Surrogate-model predictions

With surrogate r2SCAN+rVV10, we obtain for Ti(0001)/Cs2PbCl6(100) (remark: this method failed a lab check: work of separation) a W_sep of 0.68 J/m2. With surrogate r2SCAN+rVV10, we obtain for YB6(110)/Cr2AlC(10-10) a W_sep of 2.35 J/m2. Calculations on Zr5Al3C(0001)/hexagonal CdSe(0001)B with surrogate r2SCAN+rVV10 (remark: this method failed a lab check: work of separation) yield a W_sep of 2.16 J/m2. With surrogate r2SCAN+rVV10, we obtain for Pm-3m Pd3Sn(100) on Pa-3 MgSe2(100) (remark: this method failed a lab check: work of separation) a W_sep of 1.65 J/m2. With surrogate r2SCAN+rVV10, we obtain for ScPt3(100)/Hf3Si2(100) a W_sep of 4.89 J/m2. Calculations on Ag(111)/Cu3Al(001) with surrogate r2SCAN+rVV10 yield a W_sep of 2.39 J/m2. With surrogate r2SCAN+rVV10, we obtain for Cu(111)/NdSe(100) a W_sep of 1.66 J/m2. Calculations on Cu(111) on La-ended La2SiO5(010) (X1 oxyorthosilicate structure) with surrogate r2SCAN+rVV10 (remark: this method failed a lab check: a work of adhesion's change between two substrates) yield a W_sep of 0.95 J/m2. Calculations on InI(010)/Ge(111) with surrogate r2SCAN+rVV10 yield a W_sep of 0.77 J/m2. Calculations on AlB2-type YSi2(11-20)/CrB(111) with surrogate r2SCAN+rVV10 yield a W_sep of 2.66 J/m2. With surrogate r2SCAN+rVV10, we obtain for Fm-3m Ag(111) on Fm-3m Rb2TeCl6(100) (remark: this method failed a lab check: work of separation) a W_sep of 0.27 J/m2. Calculations on AlGaN2(010) [wurtzite (10-10)]/GaS(0001) with surrogate r2SCAN+rVV10 yield a W_sep of 0.36 J/m2. Calculations on Nb-terminated NbB2(0001) (aluminium diboride type) covered by CuZn(110) with surrogate r2SCAN+rVV10 (remark: this method has passed no lab check, and failed one on pairs that react) yield a W_sep of 3.97 J/m2. Calculations on Cu2GeTe3(010)/RuAl(100) with surrogate r2SCAN+rVV10 yield a W_sep of 2.97 J/m2. Calculations on Rh(100)/tetragonal ZrO2(101) with surrogate r2SCAN+rVV10 (remark: this method failed a lab check: work of separation) yield a W_sep of 1.59 J/m2. With surrogate r2SCAN+rVV10, we obtain for Ti3AlC(100)/rhombohedral InSe(0001) (remark: this method failed a lab check: work of separation) a W_sep of 1.67 J/m2. With surrogate r2SCAN+rVV10, we obtain for CoPt(100)/InBr(010) (remark: this method failed a lab check: work of separation) a W_sep of 1.21 J/m2. Calculations on Fd-3m YNi2(111) on Pm-3m LaPd3(110) with surrogate r2SCAN+rVV10 yield a W_sep of 3.41 J/m2. With surrogate r2SCAN+rVV10, we obtain for YPd3(100)/Sr3V2O8(0001) (remark: this method failed a lab check: work of separation) a W_sep of 1.12 J/m2. Calculations on AuZn(111)/cubic C(111) with surrogate r2SCAN+rVV10 (remark: this method failed a lab check: work of separation) yield a W_sep of 2.53 J/m2. With surrogate r2SCAN+rVV10, we obtain for ErSb(100)/Ti3InN(100) a W_sep of 2.74 J/m2. Calculations on Pt(100)/In4Te3(010) with surrogate r2SCAN+rVV10 (remark: this method failed a lab check: work of separation) yield a W_sep of 2.01 J/m2. With surrogate r2SCAN+rVV10, we obtain for P4/mmm NbIr(101) on P-31m PbSb2O6(10-11) (remark: this method failed a lab check: work of separation) a W_sep of 2.83 J/m2. Calculations on I4/mmm ZrH2(101) on C2/c SrAl4O7(110) with surrogate r2SCAN+rVV10 (remark: this method failed a lab check: work of separation) yield a W_sep of 1.48 J/m2.